Output of a DFT surrogate.

Task: estimate the ML-r2SCAN result for Mg20Sb13 in C2/m (remark: without LO-TO splitting).
Answer: ω_max(Γ) 297 cm^-1

Q: What does an ML model of a learned potential give for melt-quenched amorphous Te0.86Si0.06Se0.06As0.02?
A: The mass per unit volume is 5.46 g/cm³.